Values estimated by a neural network for known or invented materials:

We ran ML-r²SCAN with hybrid band edges on amorphous Be<sub>2</sub>Sm<sub>2</sub>O<sub>5</sub> on GaN (remark: a learned potential made the glass; this method failed a lab check; 4f levels left out) and found that its conduction band offset E<sub>c</sub>(Be<sub>2</sub>Sm<sub>2</sub>O<sub>5</sub>) − E<sub>c</sub>(GaN) is 1.79 eV.

We ran ML-r²SCAN with hybrid band edges on amorphous Ho<sub>0.8</sub>Zr<sub>0.2</sub>O<sub>1.37</sub>N<sub>0.15</sub> on 4H-SiC (remark: a learned potential made the glass; this method failed a lab check; 4f levels left out) and found that its conduction band offset E<sub>c</sub>(Ho<sub>0.8</sub>Zr<sub>0.2</sub>O<sub>1.37</sub>N<sub>0.15</sub>) − E<sub>c</sub>(4H-SiC) is 0.06 eV.

When amorphous Y0.8Ti0.2O1.6 on InGaSb2 is calculated with ML-r²SCAN with hybrid band edges (remark: a learned potential made the glass; this method failed a lab check), the conduction band offset E<sub>c</sub>(Y<sub>0.8</sub>Ti<sub>0.2</sub>O<sub>1.6</sub>) − E<sub>c</sub>(InGaSb<sub>2</sub>) is 2.67 eV.

We ran ML-r²SCAN with hybrid band edges on amorphous Sc<sub>0.7</sub>Si<sub>0.3</sub>O<sub>0.37</sub>As<sub>0.86</sub> on 4H-SiC (remark: a learned potential made the glass; this method failed a lab check) and found that its conduction band offset E<sub>c</sub>(Sc<sub>0.7</sub>Si<sub>0.3</sub>O<sub>0.37</sub>As<sub>0.86</sub>) − E<sub>c</sub>(4H-SiC) is 0.27 eV.